ML-r2SCAN gives LaGdO3 (R-3) a phonon band centre of 260 cm⁻¹.
ML-r2SCAN predicts that Co3Ti2La2Si4 (P42/mmc) has a phonon band centre of 218 cm⁻¹.
ML-r2SCAN predicts that Pt6CdCr12BaO48 (R3) has a phonon band centre of 410 cm⁻¹.
ML-r2SCAN gives In10V (Fd-3m) a phonon band centre of 93 cm⁻¹.